# Estimates from a network trained on simulations for materials that may not exist

With ML-r2SCAN, we obtain for PtPd6Sr2Si (space group R-3m) a states at the Fermi level of 0.278 per eV per atom.

With ML-r2SCAN, we obtain for W6Mg3GdLaO21 (space group Ibca) an isochoric specific heat at 298 K of 0.331 J/(g K).

With ML-DD-r²SCANH with spin-orbit coupling, we obtain for Ta2Bi2NiO9 (space group I4/mmm) an excess of the least direct gap over the band gap by DD-r2SCANH of 0.330 eV.

With ML-r2SCAN, we obtain for MnMgLa3Si5B4 (space group P-3m1) a magnetisation of 0.006 T.

With ML-r2SCAN, we obtain for SnPt3La (space group I4mm) a width of hyperbolic range of 0.000 eV.

Calculations on La2Fe2B2Co (space group C2/m) with ML-r2SCAN yield a Poisson ratio of 0.300.

Calculations on Y4ZnGe3 (space group P4/mmm) with ML-r2SCAN yield a transverse sound speed of 2.83 km/s.

With ML-r²SCAN+rVV10, we obtain for Bi3BaSe3IF4 (space group P3m1) a magnetic moment of 0.000 μB/atom.